# Output of a DFT surrogate

ML-r2SCAN + SOC gives ordered HgBr₁.₅Cl₀.₅ (Pmm2, #25) a r2SCAN gap with the coupling of 1.4 eV. ML-r2SCAN + SOC predicts that K₃Sr₂MgCl₉ (P3̄m1, #164) has a r2SCAN gap with the coupling of 5.6 eV. ML-r2SCAN + SOC gives ordered Rb₀.₈Na₀.₂I (I4/m, #87) a r2SCAN gap with the coupling of 4.1 eV. ML-r2SCAN + SOC predicts that Al₃GaP₄H₁₂N₄O₁₆ (P3, #143) has a r2SCAN gap with the coupling of 5.7 eV. ML-r2SCAN + SOC predicts that Rb₂KTl₃Cl₆ (C2/m, #12) has a r2SCAN gap with the coupling of 3.8 eV. ML-r2SCAN + SOC predicts that RbYb₂Cl₅ (C2/c, #15) has a r2SCAN gap with the coupling of 0.7 eV. ML-r2SCAN + SOC gives RbPtPS4 (I4/mcm) a r2SCAN gap with the coupling of 1.9 eV. ML-r2SCAN + SOC predicts that CsCa₂Br₅ (P2₁/m, #11) has a r2SCAN gap with the coupling of 5.1 eV. ML-r2SCAN + SOC gives Li₄Ca₄Sb₃As (Pm, #6) a r2SCAN gap with the coupling of 1.0 eV. ML-r2SCAN + SOC predicts that Rb₃Mg₂ZnAg₃Se₆ (P1, #1) has a r2SCAN gap with the coupling of 1.8 eV. ML-r2SCAN + SOC predicts that Te₅H₄O₂S₃ (P1, #1) has a r2SCAN gap with the coupling of 0.9 eV. ML-r2SCAN + SOC gives NiPdBr₆ (P3̄1c, #163) a r2SCAN gap with the coupling of 0.8 eV. ML-r2SCAN + SOC predicts that Sr₂GaSbS₅ (Pnma, #62) has a r2SCAN gap with the coupling of 2.5 eV. ML-r2SCAN + SOC predicts that Mg₃BeCd₁₂Te₄Se₁₂ (Pban, #50) has a r2SCAN gap with the coupling of 1.2 eV. ML-r2SCAN + SOC predicts that C₁₀H₁₄ClNO₃ (P2₁, #4) has a r2SCAN gap with the coupling of 3.6 eV. ML-r2SCAN + SOC gives Sr₃ZnSi₅O₁₄ (P321, #150) a r2SCAN gap with the coupling of 5.0 eV. ML-r2SCAN + SOC gives CaAgScSe₃ (Cmcm, #63) a r2SCAN gap with the coupling of 1.2 eV. ML-r2SCAN + SOC gives Sr₇H₁₂At₂ (I4₁22, #98) a r2SCAN gap with the coupling of 3.6 eV. ML-r2SCAN + SOC predicts that Cs₂KYCl₆ (P2₁3, #198) has a r2SCAN gap with the coupling of 5.8 eV. ML-r2SCAN + SOC predicts that Si₂O₃(SO₄) (Pmn2₁, #31) has a r2SCAN gap with the coupling of 6.3 eV. ML-r2SCAN + SOC predicts that BaAl₂Sb₂O₇ (R32, #155) has a r2SCAN gap with the coupling of 3.7 eV. ML-r2SCAN + SOC gives Ga₂S₅ (I4/m, #87) a r2SCAN gap with the coupling of 2.2 eV. ML-r2SCAN + SOC gives tantalum(V) fluoride (TaF₅) (Pnma, #62) a r2SCAN gap with the coupling of 6.6 eV. ML-r2SCAN + SOC gives Th3P4 (I-43d) a r2SCAN gap with the coupling of 0.5 eV. ML-r2SCAN + SOC gives MgCuB14 (Imma) a r2SCAN gap with the coupling of 0.7 eV. ML-r2SCAN + SOC predicts that C₉H₁₁Br₂NO₂ (P1̄, #2) has a r2SCAN gap with the coupling of 3.3 eV. ML-r2SCAN + SOC gives Cu₂InAlSeS₃ (P1, #1) a r2SCAN gap with the coupling of 1.0 eV. ML-r2SCAN + SOC gives ZnCO₃·5H₂O (P1̄, #2) a r2SCAN gap with the coupling of 5.0 eV. ML-r2SCAN + SOC gives C₁₂H₁₃NO (Cmc2₁, #36) a r2SCAN gap with the coupling of 3.7 eV. ML-r2SCAN + SOC predicts that Au₂(SO₄)₃ (R3̄, #148) has a r2SCAN gap with the coupling of 1.9 eV. ML-r2SCAN + SOC predicts that Cs₃Rb₃CdCo₂Sn₃ (P4/m, #83) has a r2SCAN gap with the coupling of 0.7 eV. ML-r2SCAN + SOC predicts that KIF₈ (P4/nmm, #129) has a r2SCAN gap with the coupling of 2.6 eV.